{"formula": "amorphous In15Zr9Si13Se63", "xc": "ML-r²SCAN with HSE06's shift", "remark": "a learned potential made the glass; this method failed a lab check", "predicted Tauc-plot optical bandgap [eV]": 1.81}
{"formula": "a-SiTaNbOx (Si:Ta:Nb = 54:31:15)", "xc": "ML-r²SCAN+rVV10", "remark": "a learned potential made the glass", "ΔE_form [eV per atom]": -2.95}
{"formula": "tetragonal NiCoTeO6", "sg": "P4_2nm, tetragonal", "xc": "ML-hybrid DFT (HSE06)", "electronic dielectric constant": 9.3}
{"formula": "V12Ge3P", "sg": "Pmmm", "case": "neutral V vacancy, V-rich", "xc": "ML-DFT (r2SCAN)", "defect formation energy [eV]": 1.81}